Surrogate-model predictions

We ran surrogate HSE06 on a nearest-neighbor pair of an extra, interstitial Fe atom and Nb replacing a Hf atom in m-HfO2 and found that its binding energy (positive if they attract) (Nb_Hf(+1) + Fe_i(+3) → Nb_Hf–Fe_i(+4)) is -0.56 eV.